{"compound": "C6H14ClNO6", "space_group": "No. 4", "system": "(010) slab", "method": "ML-r2SCAN+rVV10", "IP [eV]": 6.38}
{"compound": "MnGaSi", "space_group": "No. 43", "system": "(100) slab", "method": "ML-r2SCAN meta-GGA", "IP [eV]": 4.68}
{"compound": "Bi6WO12", "space_group": "No. 148", "system": "(11-20) slab", "method": "ML-r2SCAN meta-GGA", "IP [eV]": 4.89}
{"compound": "Rb2NaAlH6", "space_group": "No. 225", "system": "(311) slab", "method": "ML-r2SCAN meta-GGA", "IP [eV]": 3.73}
{"compound": "LuAgTe2", "space_group": "P-421m", "system": "(001) surface", "method": "ML-r2SCAN+rVV10", "IP [eV]": 5.26}
{"compound": "YAs3Te6", "space_group": "No. 11", "system": "(10-2) slab", "method": "ML-r2SCAN+rVV10", "IP [eV]": 4.84}
{"compound": "BeZn3N2Br2", "space_group": "No. 61", "system": "(010) slab", "method": "ML-r2SCAN+rVV10", "IP [eV]": 6.12}
{"compound": "NiZrF6", "space_group": "No. 137", "system": "(110) slab", "method": "ML-r2SCAN meta-GGA", "IP [eV]": 8.40}
{"compound": "Ga2V3S6", "space_group": "No. 164", "system": "(0001) slab", "method": "ML-r2SCAN meta-GGA", "IP [eV]": 4.24}
{"compound": "Al2WN4", "space_group": "Pc", "system": "(010) surface", "method": "ML-r2SCAN+rVV10", "IP [eV]": 5.59}
{"compound": "bismuth(III) sulfide (Bi2S3)", "space_group": "No. 62", "system": "(100) slab", "method": "ML-r2SCAN+D4", "IP [eV]": 5.79}
{"compound": "C18H16FNO2", "space_group": "No. 4", "system": "(100) slab", "method": "ML-r2SCAN meta-GGA", "IP [eV]": 5.33}
{"compound": "Ba2TlO2Br", "space_group": "No. 166", "system": "(10-14) slab", "method": "ML-r2SCAN meta-GGA", "IP [eV]": 4.00}
{"compound": "Ca4Mg2O7", "space_group": "Cmce", "system": "(100) surface", "method": "ML-r2SCAN meta-GGA", "IP [eV]": 3.98}
{"compound": "RbCa2Br5", "space_group": "No. 12", "system": "(001) slab", "method": "ML-r2SCAN+rVV10", "IP [eV]": 6.62}
{"compound": "Na2Ca2Sc(VO4)3", "space_group": "C2", "system": "(101) surface", "method": "ML-r2SCAN meta-GGA", "IP [eV]": 6.40}
{"compound": "UO2I2", "space_group": "I4/m", "system": "(211) surface", "method": "ML-r2SCAN+D4", "IP [eV]": 6.41}
{"compound": "BaSrCuP2O8", "space_group": "No. 9", "system": "(021) slab", "method": "ML-r2SCAN meta-GGA", "IP [eV]": 5.48}
{"compound": "MgInF3", "space_group": "Pnma", "system": "(301) surface", "method": "ML-r2SCAN+rVV10", "IP [eV]": 5.08}
{"compound": "BTe", "space_group": "No. 166", "system": "(0001) slab", "method": "ML-r2SCAN+rVV10", "IP [eV]": 4.86}
{"compound": "NaRa4Al2In8O18Br3", "space_group": "No. 102", "system": "(110) slab", "method": "ML-r2SCAN meta-GGA", "IP [eV]": 5.40}
{"compound": "Sc2Te5O13", "space_group": "No. 2", "system": "(010) slab", "method": "ML-r2SCAN meta-GGA", "IP [eV]": 6.37}
{"compound": "gallium trichloride (GaCl3)", "space_group": "No. 70", "system": "(001) slab", "method": "ML-r2SCAN meta-GGA", "IP [eV]": 8.33}
{"compound": "ordered CuBSe0.5S1.5", "space_group": "No. 5", "system": "(021) slab", "method": "ML-r2SCAN+rVV10", "IP [eV]": 5.30}